ML-r2SCAN+rVV10 predicts that NaGaHfF6 (space group P-31c) has an electron density of states mass of 1.6 m_e.